Output of a DFT surrogate for possibly hypothetical materials (not first-principles results):

1. PtHf2S5 (#164): ML-HSE06 hybrid DFT estimated band gap with spin-orbit coupling 0.77 eV
2. TlMoO2(AsO4) (#33): ML-HSE06 hybrid DFT estimated band gap with spin-orbit coupling 3.55 eV